Properties predicted by machine learning (not first-principles results)

GaSe [P-6m2], N on Se's site
functional: ML-hybrid DFT (HSE06)
remark: further charges may be stable
(0/1-) charge transition level above the VBM: 0.21 eV